Estimated by a model fitted to DFT

orthorhombic HfO<sub>2</sub> (Pca2<sub>1</sub>), Be–vacancy pair moving on the Hf sublattice, polar orthorhombic, charge state -6
functional: ML-estimated r2SCAN
migration barrier: 1.82 eV

monoclinic ZrO<sub>2</sub> (P2<sub>1</sub>/c), (O<sub>i</sub> + Fe<sub>Zr</sub>) complex
functional: surrogate HSE06
remark: shallow levels aren't counted
transition level above valence band (-1/-3): 2.68 eV

cubic SiC (F-43m), Cd–vacancy pair moving on the Si sublattice, 3C, charge state 0
functional: surrogate r2SCAN
migration barrier: 5.21 eV

Ge (Fd-3m), Mo migration by the vacancy mechanism, diamond-cubic, on Ge's site, paired with a vacancy of Ge, charge +1
functional: ML-estimated HSE06
migration barrier: 1.47 eV

monoclinic Ga<sub>2</sub>O<sub>3</sub> (C2/m), C–vacancy pair moving on the O sublattice, β-phase, charge state +2
functional: estimated r2SCAN
migration barrier: 2.14 eV

rhombohedral Al<sub>2</sub>O<sub>3</sub> (R-3c), Re–vacancy pair moving on the Al sublattice, corundum, charge state -2
functional: estimated r2SCAN
migration barrier: 2.85 eV

zinc-blende GaSb (F-43m), Ca on Ga's site next to interstitial K
functional: ML-HSE06
binding energy (positive if they attract) (between neutral defects): 1.13 eV

Si-I, (Ni<sub>i</sub> + N<sub>i</sub>) complex
functional: ML-predicted HSE06
remark: shallow levels aren't counted
transition level above valence band (0/-1): 0.76 eV